Estimated by a model fitted to DFT

Compound  Space group  System  Functional  Result
ferroelectric orthorhombic hafnium oxide  -  Mn$_\text{Hf}$-Fe$_\text{i}$ pair  ML-estimated DFT-HSE06  E$_{bind}$ (energy cost of separating the pair) for (Mn$_\text{Hf}$–Fe$_\text{i}$)$^{••}$ from Mn$_\text{Hf}^{×}$ + Fe$_\text{i}^{••}$ 0.99 eV
C  Fd-3m  interstitial H next to interstitial Ni  ML-estimated DFT-HSE06  E$_{bind}$ (energy cost of separating the pair) for (H$_\text{i}$–Ni$_\text{i}$)$^{•}$ from H$_\text{i}^{×}$ + Ni$_\text{i}^{•}$ 1.19 eV
CuAu-I ordered In$_{0.5}$Ga$_{0.5}$As  -  S$_\text{As}$-Cu$_\text{i}$ pair, compositionally ordered alloy  estimated DFT-HSE06  E$_{bind}$ (energy cost of separating the pair) for Fermi level at the conduction band minimum -0.17 eV
wurtzite zinc oxide  -  Ga$_\text{Zn}$-Cr$_\text{i}$ pair  ML-DFT-HSE06  E$_{bind}$ (energy cost of separating the pair) for (Ga$_\text{Zn}$–Cr$_\text{i}$)$^{•}$ from Ga$_\text{Zn}^{•}$ + Cr$_\text{i}^{×}$ 0.05 eV
alpha-alumina  -  Cl$_\text{O}$-Co$_\text{i}$ pair  surrogate DFT-HSE06  E$_{bind}$ (energy cost of separating the pair) for neutral defects 2.05 eV
diamond cubic silicon  -  Pd$_\text{Si}$-Sn$_\text{Si}$ pair  ML-estimated DFT-HSE06  E$_{bind}$ (energy cost of separating the pair) for (Pd$_\text{Si}$–Sn$_\text{Si}$)$^{•}$ from Pd$_\text{Si}^{•}$ + Sn$_\text{Si}^{×}$ 0.24 eV
wurtzite gallium nitride  P6$_3$mc  S$_\text{N}$-Y$_\text{Ga}$ pair  ML-estimated DFT-HSE06  E$_{bind}$ (energy cost of separating the pair) for neutral defects -0.15 eV
BN  F-43m  C on N's site next to Mg on B's site  estimated DFT-HSE06  E$_{bind}$ (energy cost of separating the pair) for (C$_\text{N}$–Mg$_\text{B}$)$^{×}$ from C$_\text{N}^{×}$ + Mg$_\text{B}^{×}$ 1.14 eV
monoclinic IGZO  P2/m  Be$_\text{In}$-P$_\text{O}$ pair, compositionally ordered alloy  estimated DFT-HSE06  E$_{bind}$ (energy cost of separating the pair) for (Be$_\text{In}$–P$_\text{O}$)$^{•••••}$ from Be$_\text{In}^{×}$ + P$_\text{O}^{•••••}$ 2.92 eV
tetragonal zirconium silicate  I4$_1$/amd  Ag$_\text{Si}$-V$_\text{O}$ pair  estimated DFT-HSE06  E$_{bind}$ (energy cost of separating the pair) for neutral defects 6.76 eV
α-quartz germanium dioxide  -  Ca$_\text{Ge}$-N$_\text{i}$ pair  estimated DFT-HSE06  E$_{bind}$ (energy cost of separating the pair) for (Ca$_\text{Ge}$–N$_\text{i}$)$^{••}$ from Ca$_\text{Ge}^{×}$ + N$_\text{i}^{••}$ 2.11 eV
beta-gallium oxide  -  V$_\text{Ga}$-Be$_\text{i}$ pair  ML-predicted DFT-HSE06  E$_{bind}$ (energy cost of separating the pair) for (V$_\text{Ga}$–Be$_\text{i}$)′ from V$_\text{Ga}$′′′ + Be$_\text{i}^{••}$ 4.29 eV